The following values are all machine-learning estimates of the named functional's results, rather than calculations or measurements. Some random noise has been added.

According to ML-HSE06, the pair dissociation energy (energy needed to split the neutral pair into isolated neutral defects) for the nearest-neighbour pair of a single Cl atom replacing As and Mg substituting for Ga in InGaAs2 equals about 1.5 eV.
Evaluating the pair binding strength (energy by which the neutral pair lies below its separate neutral constituents) for one Se atom in place of a host S atom adjacent to N substituting for S in monolayer MoS2 with ML-HSE06 gives 1.1 eV.
Note on interstitial Pt in the first coordination shell of the Na interstitial in ZrO2 (remark: all defects neutral): pair binding energy with ML-HSE06 is 0.3 eV.
For the pairing energy (isolated neutral defects minus neutral pair, positive if bound) for N on the S sublattice with one C atom in an interstitial position as its nearest neighbour in bulk 2H-WS2, the ML-HSE06 value is 1.68 eV.
